Approximate values from a learned model for possibly hypothetical materials (not simulated directly).

ML-r²SCAN run on Au2Ag2In6Sr in Fmmm finished: Young's modulus = 46 GPa
ML-r²SCAN run on ZnBaSbF in P4/nmm finished: Young's modulus = 56 GPa
ML-r²SCAN run on Pt4Rh4W in I4/mmm finished: Young's modulus = 359 GPa
ML-r²SCAN run on Cs3Ag7 in Cmmm finished: Young's modulus = 27 GPa
ML-r2SCAN+U+rVV10 run on Tc2Ni4O11 in P321 finished: Young's modulus = 93 GPa
ML-r²SCAN run on AlVTi2 in C2/m finished: Young's modulus = 147 GPa
ML-r2SCAN+rVV10 run on La4TlK5S10 in P1 finished: Young's modulus = 52 GPa
ML-r²SCAN run on Ta7Sb2 in P-3m1 finished: Young's modulus = 144 GPa
ML-r²SCAN run on ZrTh2O6 in C2/c finished: Young's modulus = 194 GPa
ML-r²SCAN run on Co9Al5TiO23 in P3m1 finished: Young's modulus = 323 GPa
ML-r²SCAN run on ZrCrV6 in Cmmm finished: Young's modulus = 103 GPa
ML-r2SCAN+rVV10 run on ZnCuPo2 in I-42d finished: Young's modulus = 24 GPa